Surrogate-model predictions

m-hafnium oxide, Nb_Hf-Si_O complex by ML-estimated HSE06 (remark: shallow levels aren't counted) -> E(2-/3-) - E_VBM 5.14 eV
4H-silicon carbide, F_C-Siᵢ complex by ML-HSE06 (remark: shallow levels aren't counted) -> E(1+/0) - E_VBM 2.11 eV